Values estimated by a neural network for possibly hypothetical materials (not simulated directly).

| Compound | Space group | Theory | ε∞ (r2SCAN) |
|---|---|---|---|
| NaBiSe2 | C2/c | ML-r²SCAN | 11.1 |